Machine-learning estimates, not calculations

3C-SiC, Si-vacancy-assisted migration of Si-site Cu, q = +2
functional: ML-predicted HSE06 hybrid DFT
migration barrier: 5.02 eV

rutile TiO2, As hopping between interstitial positions, q = +1
functional: ML-estimated HSE06 hybrid DFT
migration barrier: 0.74 eV

bixbyite Y2O3, Hf hopping between interstitial positions, q = +2
functional: surrogate HSE06 hybrid DFT
migration barrier: 2.22 eV

SrTiO3 [I4/mcm], F migration by the vacancy mechanism, tetragonal, on O's site, paired with a vacancy of O, charge +1
functional: ML-estimated r2SCAN meta-GGA
migration barrier: 1.73 eV

Ga2O3 [C2/m], Ta migration by the vacancy mechanism, β-phase, on Ga's site, paired with a vacancy of Ga, charge -2
functional: estimated r2SCAN meta-GGA
migration barrier: 2.26 eV

zircon-type ZrSiO4, Ni hopping between interstitial positions, q = +1
functional: surrogate r2SCAN meta-GGA
migration barrier: 0.32 eV

CdTe [F-43m], Br migration by the interstitial mechanism, zinc-blende, charge -1
functional: surrogate r2SCAN meta-GGA
migration barrier: 0.81 eV

diamond-cubic Ge, Ge-vacancy-assisted migration of Ge-site W, q = +1
functional: ML-predicted HSE06 hybrid DFT
migration barrier: 1.64 eV

Cu2O [Pn-3m], Ru migration by the interstitial mechanism, cuprite, charge +4
functional: estimated r2SCAN meta-GGA
migration barrier: 1.14 eV

zinc-blende GaSb, Ga-vacancy-assisted migration of Ga-site Re, q = -1
functional: surrogate r2SCAN meta-GGA
migration barrier: 1.91 eV

rock-salt TiC, C-vacancy-assisted migration of C-site In
functional: estimated r2SCAN meta-GGA
migration barrier: 5.35 eV

ZnSe [F-43m], Mn migration by the interstitial mechanism, zinc-blende, charge +2
functional: ML-predicted HSE06 hybrid DFT
migration barrier: 0.58 eV